Surrogate-model predictions

Compound	Space group	Case	Method	Remark	Result
zircon, ZrSiO4	-	complex of a nitrogen atom occupying an oxygen site and tin on the zirconium site	estimated HSE06	shallow levels aren't counted	+2/+1 ionization level above the VBM 1.25 eV
monoclinic HfO2	-	nearest-neighbour pair of Re substituting for Hf and a single C atom replacing Hf	estimated HSE06	shallow levels aren't counted	thermodynamic charge transition level (0/-1) from the valence band 3.86 eV
β-Si3N4	P63/m	Hf atom occupying a Si site paired with Zr substituting for Si	ML-HSE06	shallow levels aren't counted	(+1/0) level measured from the valence band maximum 0.04 eV
silicon	-	Ag_Si-Bi_Si pair	estimated HSE06	shallow levels aren't counted	transition level above valence band (+1/0) 0.33 eV
zinc-blende GaP	-	Ga vacancy with one Sr atom in place of a host Ga atom as its nearest neighbour	ML-predicted HSE06	shallow levels aren't counted	-2/-3 level relative to the VBM 1.32 eV
bixbyite In2O3	-	complex of Mn in place of one In atom and substitutional P on the O sublattice	surrogate HSE06	shallow levels aren't counted	location of ε(+3/+1) above the valence band edge 1.78 eV
wurtzite GaN	P63mc	one Ga atom in an interstitial position paired with Ge substituting for Ga at nearest-neighbour distance	ML-estimated HSE06	shallow levels aren't counted	+2/0 ionization level above the VBM 2.9 eV
monoclinic ZrO2	-	nearest-neighbor pair of interstitial Cu and Ga substituting for Zr	ML-estimated HSE06	shallow levels aren't counted	ε(+1/0) referenced to the valence band edge 2.72 eV
cubic Y2O3	Ia-3	nearest-neighbor pair of a Cl interstitial and a Ca atom occupying an Y site	ML-predicted HSE06	shallow levels aren't counted	+1/0 level relative to the VBM 0.78 eV
HfZrO4	Pc	Zn on the Hf sublattice paired with an extra N atom between lattice sites at nearest-neighbour distance, an ordered alloy	surrogate HSE06	shallow levels aren't counted	+3/+1 charge-state transition energy above the VBM 1.3 eV
antiferrodistortive SrTiO3	-	In on Ti's site next to N on O's site	ML-HSE06	shallow levels aren't counted	transition level above valence band (+3/+1) 1.5 eV
bulk hexagonal BN	-	1NN complex of As substituting for N with the Ta_B substitutional defect	ML-estimated HSE06	shallow levels aren't counted	ε(+1/0) above the valence band maximum 3.24 eV
2H-WS2	-	complex of a single Mo atom replacing W and substitutional C on the W site at nearest-neighbour separation	surrogate HSE06	shallow levels aren't counted	transition level above valence band (0/-1) 0.43 eV
β-Ga2O3	-	Mo_Ga-H_i pair	ML-estimated HSE06	shallow levels aren't counted	transition level above valence band (+2/+1) 2.72 eV
crystalline InGaZnO4, with Ga and Zn ordered in rows	-	Mn_i defect with an interstitial O atom as its nearest neighbour	ML-HSE06	shallow levels aren't counted	transition level above valence band (0/-1) 2.96 eV
2H-MoS2	P63/mmc	first-neighbour pair formed by a single W atom replacing Mo and the Si-on-Mo substitution	ML-HSE06	shallow levels aren't counted	transition level above valence band (-1/-2) 0.85 eV
SiGe, ordered as zinc blende (the real alloy is random)	-	one Sb atom in place of a host Si atom in the first coordination shell of N on the Si sublattice	ML-predicted HSE06	shallow levels aren't counted	+1/0 charge-state transition energy above the VBM 0.33 eV
wurtzite ZnO	-	one N atom in place of a host O atom and a single Be atom replacing Zn side by side	ML-HSE06	shallow levels aren't counted	+4/+3 level, VBM-referenced 0.07 eV
ZB GaAs	-	extra H atom between lattice sites adjacent to one C atom in place of a host Ga atom	ML-estimated HSE06	shallow levels aren't counted	ε(+2/0) referenced to the valence band edge 0.25 eV
sphalerite ZnSe	-	Si at a site normally held by Zn as a nearest neighbour of the Sn-on-Zn substitution	ML-HSE06	shallow levels aren't counted	transition level above valence band (+2/0) 2.01 eV
wurtzite AlN	-	substitutional Mo on the Al site paired with Si substituting for N at nearest-neighbour distance	surrogate HSE06	shallow levels aren't counted	position of the -1/-2 level above the VBM 5.24 eV
θ-Al2O3	C2/m	Nb on Al's site next to a vacancy of O	ML-estimated HSE06	shallow levels aren't counted	-1/-2 level relative to the VBM 6.42 eV
anatase TiO2	-	Se on O's site next to Zr on Ti's site	surrogate HSE06	shallow levels aren't counted	transition level above valence band (+8/+6) 0.93 eV
rhombohedral LaAlO3	-	first-neighbour pair formed by Ba at a site normally held by Al and the W_La substitutional defect	ML-estimated HSE06	shallow levels aren't counted	-1/-2 level, VBM-referenced 4.89 eV